Values estimated by a neural network for real and hypothetical materials (not calculations).

Ru2Ho2S7 (#227) by ML-hybrid DFT (HSE06) (remark: 4f levels left out) → predicted energy gap 0.7 eV
ordered ZnTe0.25Se0.75 (#2) by ML-DFT (r2SCAN) → predicted energy gap 1.6 eV
Sc solute in hcp Co at 900 K by ML-DFT (r2SCAN) → Gibbs free energy of grain boundary segregation -0.7 eV
Sn (#227), dilute-limit Fe incorporation by ML-DFT (r2SCAN) → heat of solution with respect to the pure elemental solute 2.2 eV
molybdenum (110)/TiO2-terminated cubic perovskite-structured barium titanate (001) by ML-r²SCAN+rVV10 (remark: this method failed a lab check) → work of separation W_sep 2.5 J/m^2
Ni6CuFe6AlBe10 (#123) by ML-DFT (r2SCAN) → bulk elastic modulus 169 GPa
AlZn2SeS2 (R3) by ML-DFT (r2SCAN) → ion-clamped dielectric constant (r²SCAN) 5.5
AgZn2InS4 (I-42m), (110) surface by ML-RPBE → H adsorption energy (RPBE) 0.7 eV